# Predictions of a model fitted to DFT for materials that may not exist

Task: estimate the ML-HSE06+SOC result for Zn0.6875Cd0.3125Se/Hg0.125Zn0.875Se on AlP(001) (remark: this method failed a lab check).
Answer: conduction band offset Ec(Hg₀.₁₂₅Zn₀.₈₇₅Se) − Ec(Zn₀.₆₈₇₅Cd₀.₃₁₂₅Se) 0.02 eV